Machine-learning estimates, not calculations

| Formula | Functional | Remark | Work of separation [J m⁻²] |
|---|---|---|---|
| Fm-3m InTe(111) on Fd-3m LaRu2(100) | ML-r²SCAN+rVV10 | - | 2.32 |
| cubic SnTe(100) grown on rhombohedral B6As(10-11) | ML-r²SCAN+rVV10 | - | 1.41 |
| CsCl-type YbPd(110) grown on 1:2 ordered perovskite Ba3MgNb2O9(11-20) | ML-r²SCAN+rVV10 | this method failed a lab check: work of separation | 1.43 |
| I4/mcm V5Si3(110) on P63/mmc PtSb(10-10) | ML-r²SCAN+rVV10 | - | 3.02 |
| cubic LaCd(100) grown on β-Mo2N(001) | ML-r²SCAN+rVV10 | - | 2.5 |
| TiSi2(001) (C54 type)–Ta(110) interface | ML-r²SCAN+rVV10 | this method has passed no lab check, and failed one on pairs that react | 4.71 |
| cubic YSe(100) grown on orthorhombic SrRuO3(010) | ML-r²SCAN+rVV10 | - | 4.5 |
| rock-salt PaAs(100) grown on cubic ScPt3(111) | ML-r²SCAN+rVV10 | - | 3.16 |
| tetragonal TiH2(101) grown on B27-TiB(001) | ML-r²SCAN+rVV10 | - | 3.26 |
| rhombohedral Pt2Te3(0001) grown on cubic Na2S(111) | ML-r²SCAN+rVV10 | this method failed a lab check: work of separation | 0.26 |
| Pm-3m TaIr3(111) on I4/m Ti5Se4(100) | ML-r²SCAN+rVV10 | - | 2.72 |
| cubic K2PdCl6(111) grown on cubic Tl2PtCl6(111) | ML-r²SCAN+rVV10 | - | 0.33 |
| I-4m2 KGa3(112) on Fm-3m BaO(100) | ML-r²SCAN+rVV10 | - | 0.68 |
| P21/c Bi2O3(010) on C2/c LaNbO4(010) | ML-r²SCAN+rVV10 | - | 0.5 |
| I-4 Ni3P(110) on P-3m1 CaCd2P2(0001) | ML-r²SCAN+rVV10 | this method failed a lab check: work of separation | 1.35 |
| fcc Cu(100) grown on tetragonal SrO2(001) | ML-r²SCAN+rVV10 | this method failed a lab check: work of separation | 2.78 |
| fcc Rh(100) grown on orthorhombic TiGe2(010) | ML-r²SCAN+rVV10 | - | 4.38 |
| cubic Li2S(110) grown on β-ZrMo2O8(001) | ML-r²SCAN+rVV10 | - | 0.9 |
| α-V2C(111) grown on tetragonal TiAlN2(001) [rock salt (100)] | ML-r²SCAN+rVV10 | - | 4.04 |
| Fm-3m TbAs(100) on Pnma Sb2Se3(101) | ML-r²SCAN+rVV10 | this method failed a lab check: work of separation | 0.5 |
| cubic YSe(100) grown on monoclinic CuAl(001) | ML-r²SCAN+rVV10 | - | 1.71 |
| cubic InSb(100) grown on orthorhombic RbO(011) | ML-r²SCAN+rVV10 | - | 0.34 |
| rock-salt ThSe(100) grown on L12 ThRh3(100) | ML-r²SCAN+rVV10 | - | 4.2 |
| fcc Co(110) grown on orthorhombic RuB2(110) | ML-r²SCAN+rVV10 | - | 3.89 |